However they are worded, all statements below give machine-learned estimates of the named method's results, not calculations or measurements. Some random noise has been added.

Within the surrogate r2SCAN+rVV10 approximation, the relaxed separation work (lower of the values for leaving the impurity on the film or on the substrate) for a layer of Cu(111) on a substrate of Ti-ended TiB2(0001) (aluminium diboride structure) with 0.38 ML of H sandwiched between them (remark: this method has passed no lab check, and failed one on pairs that react) takes the value 2.9 J/m².
Estimated relaxed separation work for the Pd(001)/HfO2(210) (polar orthorhombic hafnia structure) stack with B impurities at 7.9e14 cm⁻² between the layers (remark: this method failed a lab check: a work of adhesion's change between two substrates) (surrogate r2SCAN+rVV10): 1.5 J/m².
Checked the surrogate r2SCAN work of separation after relaxation for the Pt(111)/GeO2(101) (rutile structure) boundary decorated with B at an areal density of 7.6 nm^-2 (remark: not checked against measurements) and got 1.6 J/m².
[surrogate r2SCAN] The relaxed work of adhesion for the interface between TiN(001) and α-MoB-type WB(112) containing N at a coverage of 0.28 ML (remark: not checked against measurements) is 0.9 J/m².
Modelling the Ni(001)/ilmenite-type MgTiO3(10-14) stack with C at an areal density of 4.0 nm^-2 between the layers (remark: this method failed a lab check: a work of adhesion's change between two substrates) with surrogate r2SCAN+rVV10, one finds that the relaxed work of adhesion is 1.3 J/m².
The relaxed separation energy per unit area for a film of Ir(001) on rock salt-type NaF(001) with 1.2e15 S atoms per square centimetre at the interface (remark: not checked against measurements), according to surrogate r2SCAN, is about 0.06 J/m2.
At the surrogate r2SCAN level, the work of separation (relaxed separated slabs minus the joined interface, per unit area, with the impurity on its preferred side) for Au(111) on AlF3(11-20) (rhombohedral trifluoride structure) with 0.75 ML of S where the two meet (remark: not checked against measurements) is 0.12 J/m2.
In this work, the separation energy per unit area (after relaxation, impurity kept on the side that minimizes the energy) for the interface between Nb(110) and anti-CdI2-type Ta2C(01-11) containing 1.1e15 C atoms per square centimetre (remark: this method has passed no lab check, and failed one on pairs that react) at the surrogate r2SCAN+rVV10 level is about 3.87 J/m2.
The value we adopt for the surrogate r2SCAN+rVV10 work of adhesion (energy per area to part the interface into relaxed surfaces, leaving the impurity where the energy is lower) of Cu(111) in contact with NiGe(111) (MnP structure) across an interface containing S at 12.3 atoms per nm² (remark: this method has passed no lab check, and failed one on pairs that react) is 1.1 J/m2.
If you need the film-substrate work of separation (including relaxation, with the impurity remaining on the surface where it is more stable) for Cd(0001)/V-ended aluminium diboride-type VB2(0001) with 7.4 atoms of N per square nanometre between film and substrate (remark: this method has passed no lab check, and failed one on pairs that react), surrogate r2SCAN+rVV10 gives 1.0 J/m².
The surrogate r2SCAN prediction for the work of separation after relaxation of the Ir(111)/CaSnO3(001) (orthorhombic perovskite structure) stack with 2.2 atoms of Cl per square nanometre between the layers (remark: not checked against measurements) is 0.3 J/m2.
We report the surrogate r2SCAN work of separation for In(101) on RuO2(110) (rutile structure) with 0.40 ML of O trapped beneath the film (remark: not checked against measurements) as 1.8 J/m2.
Property: work of adhesion (energy per area to part the interface into relaxed surfaces, leaving the impurity where the energy is lower); system: the CuAu(101)/LaAlO3(10-10) (rhombohedral perovskite structure) junction incorporating a sheet density of 5.0e14 O atoms per cm² (remark: this method failed a lab check: a work of adhesion's change between two substrates); surrogate r2SCAN+rVV10 value: about 1.40 J/m².
Evaluating the relaxed separation work (lower of the values for leaving the impurity on the film or on the substrate) for the Ru(0001)/rutile-type SnO2(110) stack with 9.3e14 atoms/cm² of Cl between the layers (remark: this method failed a lab check: a work of adhesion's change between two substrates) with surrogate r2SCAN+rVV10 gives about 0.4 J/m².
As for Ag(001) bonded to rock salt-type SrO(001) with 9.1 P atoms per square nanometre in between (remark: this method failed a lab check: a work of adhesion's change between two substrates), the relaxed work of adhesion with surrogate r2SCAN+rVV10 comes out at about 1.0 J/m2.
This section concerns Co(0001)/SiO2(0001) (quartz structure) with H at 1/4 monolayer coverage between film and substrate (remark: this method failed a lab check: a work of adhesion's change between two substrates), whose film-substrate work of separation (including relaxation, with the impurity remaining on the surface where it is more stable) in surrogate r2SCAN+rVV10 is about 0.33 J/m2.
Surrogate r2SCAN+rVV10 separation energy per unit area (after relaxation, impurity kept on the side that minimizes the energy) for the Pd(001)-on-X2 oxyorthosilicate-type Y2SiO5(-111) interface carrying C at an areal density of 4.0 nm^-2 (remark: this method failed a lab check: a work of adhesion's change between two substrates): about 1.22 J/m².
This section concerns the TiN(001)/NiSi2(110) (fluorite structure) junction incorporating a sheet density of 1.2e15 B atoms per cm² (remark: this method has passed no lab check, and failed one on pairs that react), whose work of adhesion (energy per area to part the interface into relaxed surfaces, leaving the impurity where the energy is lower) in surrogate r2SCAN+rVV10 is 2.0 J/m2.
